Estimates, from a fitted model

For each compound: ML-estimated band gap [electron-volts]; ML-estimated compression modulus [GPa]; ML-estimated mean atomic volume [Å³]; ML-estimated room-temperature thermal conductivity [W/(m K)]
RbSm2AgS4, 2.16 53 25.4 1.27
Sn0.93Sr0.07Te, 0.30 38.6 32.1 1.94
Y3Ti5Al15O37, 3.50 185 9.87 3.51
SrPdSO, 1.26 63 18.69 2.82
AgCdPO4, 3.57 86 12.98 1.78
Ge0.95Si0.05Te, 0.68 36.4 27.3 1.54
KLa2DyTa2O10, 4.42 109 14.54 1.17
Rb3CoP2, 0.89 21.4 31.4 1.27
Sm4Te3O4, 1.46 79 21.3 3.87
Ga2Tl2S5, 2.47 29.4 24.9 0.83
K2Ru0.94Re0.06Cl6, 1.69 16.8 25.9 0.90
Cs2Na2SiO4, 5.03 46.5 17.32 0.88
Zr0.95Hf0.05Tl4S4, 1.74 24.8 26.7 0.453
PrLu3B4O12, 6.42 158 11.48 3.19
Tl3Bi0.6Sb0.4Br6, 2.44 17.5 33.7 0.233
orthorhombic SrCa2O3 (Pmmn, no. 59), 6.28 104 14.87 7.8
Mg5Ru2Se8S, 1.13 57 21.3 1.27
Tl0.95Cs0.05GaSe2, 1.71 27.8 26.8 0.63
LiCu3TiTe3.4Se0.6, 1.28 35.7 24.1 1.93
tetragonal CsInI3 (I4/mmm, no. 139), 1.71 13.3 45.4 0.367
H8SnC2K2O3, 4.31 15.1 12.21 1.05
SiS1.88Mn0.12, 2.94 28.0 23.0 3.44
Rb2Nd2Ru3O10, 0.50 128 13.69 2.53
NaAlSnS4, 2.88 22.3 25.1 1.52
P0.9N0.1, 0.95 31.4 19.21 8.8
Cd3(SI)2, 2.61 28.3 28.9 0.77
PrBr2.82Cl0.18, 4.72 30.6 29.8 0.57
InP0.89Sb0.11, 1.09 66 26.3 13.0
ZnCdO, 1.29 73 15.20 8.3
Sr2CaO2Mn2Se2, 1.77 60 19.30 1.88
scandium thiophosphate, 2.52 27.6 22.3 3.30
Zn0.99In0.01Se, 2.68 63 22.8 11.6